Neural-network predictions for real and hypothetical materials (not simulated directly):

Q: What does ML-r²SCAN+D3 give for amorphous Ge31As29S14Se26 (remark: a learned potential made the glass)?
A: The form. energy is -0.06 eV atom⁻¹.

Q: What does ML-DFT (r2SCAN) give for amorphous Si–Ti–La–O (23.8 at.% Si, 6.5 at.% Ti, 3.7 at.% La and 66 at.% O) (remark: a learned potential made the glass)?
A: The form. energy is -3.04 eV atom⁻¹.

Q: What does ML-r²SCAN+D3 give for amorphous GeAsS (atomic ratio Ge:As:S = 53:6:41) (remark: a learned potential made the glass)?
A: The form. energy is -0.09 eV atom⁻¹.

Task: estimate the ML-r²SCAN+D3 result for amorphous AsSbS (atomic ratio As:Sb:S = 52:16:32) (remark: a learned potential made the glass).
Answer: form. energy 0.01 eV atom⁻¹

Q: What does ML-DFT (r2SCAN) give for amorphous Si–Sr–Sc–O–N (28.52 at.% Si, 8.75 at.% Sr, 0.76 at.% Sc, 52.06 at.% O and 9.92 at.% N) (remark: a learned potential made the glass)?
A: The form. energy is -2.70 eV atom⁻¹.

Task: estimate the ML-DFT (r2SCAN) result for amorphous Si–Sc–Mg–O (20.6 at.% Si, 11.8 at.% Sc, 4.4 at.% Mg and 63.2 at.% O) (remark: a learned potential made the glass).
Answer: form. energy -3.15 eV atom⁻¹

Q: What does ML-r²SCAN+D3 give for amorphous GaGeSiSbSe (atomic ratio Ga:Ge:Si:Sb:Se = 6:23:32:4:35) (remark: a learned potential made the glass)?
A: The form. energy is -0.15 eV atom⁻¹.

Q: What does ML-DFT (r2SCAN) give for amorphous Al–Y–La–Si–O (16.8 at.% Al, 9.4 at.% Y, 7.8 at.% La, 5.1 at.% Si and 61 at.% O) (remark: a learned potential made the glass)?
A: The form. energy is -3.41 eV atom⁻¹.

Q: What does ML-DFT (r2SCAN) give for amorphous Ta51Al28La17Te4 oxide (remark: a learned potential made the glass)?
A: The form. energy is -3.09 eV atom⁻¹.

Task: estimate the ML-r²SCAN+D3 result for amorphous Ge14As10S27Se49 (remark: a learned potential made the glass).
Answer: form. energy -0.08 eV atom⁻¹

Task: estimate the ML-r²SCAN+D3 result for amorphous Ga22Ge5Se62Te11 (remark: a learned potential made the glass).
Answer: form. energy -0.30 eV atom⁻¹

Task: estimate the ML-DFT (r2SCAN) result for amorphous Si77Al13Y6Mg4 oxide (remark: a learned potential made the glass).
Answer: form. energy -2.99 eV atom⁻¹

Task: estimate the ML-DFT (r2SCAN) result for amorphous La–Si–Sc–O–N (18.3 at.% La, 14.1 at.% Si, 5.7 at.% Sc, 56.9 at.% O and 4.9 at.% N) (remark: a learned potential made the glass).
Answer: form. energy -3.31 eV atom⁻¹

Task: estimate the ML-r²SCAN+D3 result for amorphous Ga31Si8Se61 (remark: a learned potential made the glass).
Answer: form. energy -0.55 eV atom⁻¹

Q: What does ML-r²SCAN+D3 give for amorphous GeSbSeS (atomic ratio Ge:Sb:Se:S = 5:16:40:39) (remark: a learned potential made the glass)?
A: The form. energy is -0.04 eV atom⁻¹.

Task: estimate the ML-r²SCAN+D3 result for amorphous GeAsSbSeS (atomic ratio Ge:As:Sb:Se:S = 18:39:8:12:23) (remark: a learned potential made the glass).
Answer: form. energy -0.04 eV atom⁻¹

Q: What does ML-DFT (r2SCAN) give for amorphous Si–Al–Ta–O–N (26.5 at.% Si, 7.5 at.% Al, 1.8 at.% Ta, 55.2 at.% O and 9 at.% N) (remark: a learned potential made the glass)?
A: The form. energy is -2.63 eV atom⁻¹.

Q: What does ML-DFT (r2SCAN) give for amorphous Sb81Ta14Sc5 oxynitride with 35% N (remark: a learned potential made the glass)?
A: The form. energy is -1.38 eV atom⁻¹.

Task: estimate the ML-DFT (r2SCAN) result for amorphous Si–Sr–O (27 at.% Si, 9.5 at.% Sr and 63.5 at.% O) (remark: a learned potential made the glass).
Answer: form. energy -3.03 eV atom⁻¹

Task: estimate the ML-r²SCAN+D3 result for amorphous AlAsSeS (atomic ratio Al:As:Se:S = 48:10:27:15) (remark: a learned potential made the glass).
Answer: form. energy -0.86 eV atom⁻¹

Q: What does ML-DFT (r2SCAN) give for amorphous Si–Sc–O–N (28 at.% Si, 7.4 at.% Sc, 59.4 at.% O and 5.2 at.% N) (remark: a learned potential made the glass)?
A: The form. energy is -2.87 eV atom⁻¹.

Q: What does ML-r²SCAN+D3 give for amorphous S25Ga23As11Se41 (remark: a learned potential made the glass)?
A: The form. energy is -0.37 eV atom⁻¹.

Q: What does ML-DFT (r2SCAN) give for amorphous Si–Sr–Ti–O–N (17.9 at.% Si, 16.7 at.% Sr, 6.1 at.% Ti, 48 at.% O and 11.3 at.% N) (remark: a learned potential made the glass)?
A: The form. energy is -2.79 eV atom⁻¹.

Task: estimate the ML-DFT (r2SCAN) result for amorphous Si–Ti–Sc–O (20.4 at.% Si, 9.2 at.% Ti, 4.4 at.% Sc and 65.9 at.% O) (remark: a learned potential made the glass).
Answer: form. energy -3.03 eV atom⁻¹

Q: What does ML-r²SCAN+D3 give for amorphous As32In8Te35Se25 (remark: a learned potential made the glass)?
A: The form. energy is -0.04 eV atom⁻¹.

Q: What does ML-DFT (r2SCAN) give for amorphous As89La11 oxide (remark: a learned potential made the glass)?
A: The form. energy is -1.98 eV atom⁻¹.

Task: estimate the ML-r²SCAN+D3 result for amorphous GeSiTeS (atomic ratio Ge:Si:Te:S = 22:19:8:51) (remark: a learned potential made the glass).
Answer: form. energy -0.38 eV atom⁻¹

Q: What does ML-DFT (r2SCAN) give for amorphous Si–La–O–N (27 at.% Si, 10.5 at.% La, 48.1 at.% O and 14.4 at.% N) (remark: a learned potential made the glass)?
A: The form. energy is -2.68 eV atom⁻¹.

Q: What does ML-r²SCAN+D3 give for amorphous GeAsSe (atomic ratio Ge:As:Se = 30:37:33) (remark: a learned potential made the glass)?
A: The form. energy is -0.02 eV atom⁻¹.

Q: What does ML-r²SCAN+D3 give for amorphous Ge49Si7Sb6Te25Se13 (remark: a learned potential made the glass)?
A: The form. energy is 0.02 eV atom⁻¹.

Q: What does ML-r²SCAN+D3 give for amorphous AsSbTe (atomic ratio As:Sb:Te = 46:11:43) (remark: a learned potential made the glass)?
A: The form. energy is 0.10 eV atom⁻¹.

Q: What does ML-DFT (r2SCAN) give for amorphous Ga–Al–O (33.6 at.% Ga, 6.4 at.% Al and 60 at.% O) (remark: a learned potential made the glass)?
A: The form. energy is -2.38 eV atom⁻¹.